Machine-learning estimates, not calculations

- 4H-SiC, ($\mathrm{P_{Si}}$ + $\mathrm{Cu_{i}}$) complex: ML-predicted hybrid DFT (HSE06) complex binding energy for $\mathrm{P_{Si}}^{+1}$ + $\mathrm{Cu_{i}}^{+1}$ → ($\mathrm{P_{Si}}$–$\mathrm{Cu_{i}}$)$^{+2}$ (energy released on pairing) -0.42 eV